# Output of a DFT surrogate for possibly hypothetical materials (not first-principles results)

At the ML-r2SCAN+rVV10 level, monoclinic C8H7Co2O6P in Cc shows an estimated band gap E_g of 1.94 eV.